# Output of a DFT surrogate (not simulated directly)

At the ML-r2SCAN + SOC level, MnAl2Sb2O7 [R32] shows a valence-band spin splitting of 0.19 meV.
At the ML-r2SCAN + SOC level, Se8H7BrO2Ru [P-1] shows a valence-band spin splitting of 0.00 meV.
At the ML-r2SCAN + SOC level, monoclinic V3As2O9 [P2_1, #4] shows a valence-band spin splitting of 0.13 meV.
At the ML-r2SCAN + SOC level, Ca16PaSnSb10Cl8 [Pc] shows a valence-band spin splitting of 0.26 meV.
At the ML-r2SCAN + SOC level, monoclinic Se3SICl6 [C2/c, #15] shows a valence-band spin splitting of 0.00 meV.
According to ML-r2SCAN + SOC, CsSrP [P4/nmm] has a valence-band spin splitting of 0.00 meV.
According to ML-r2SCAN + SOC, triclinic K9Ac3La6In4Te28 [P-1, #2] has a valence-band spin splitting of 0.00 meV.
According to ML-r2SCAN + SOC, NaBa2Cd2Sb3 [P63/m] has a valence-band spin splitting of 0.00 meV.
At the ML-r2SCAN + SOC level, monoclinic Ca2SnO(SO3)2ClF [P2_1, #4] shows a valence-band spin splitting of 0.25 meV.
According to ML-r2SCAN + SOC, orthorhombic ordered Cs1.5Na0.5AgAs [Pba2, #32] has a valence-band spin splitting of 0.84 meV.
At the ML-r2SCAN + SOC level, tetragonal CaNbO2N (calcium niobium oxynitride) [P4mm, #99] shows a valence-band spin splitting of 1.29 meV.
According to ML-r2SCAN + SOC, pyrochlore Nd2Ce2O7 has a valence-band spin splitting of 0.00 meV.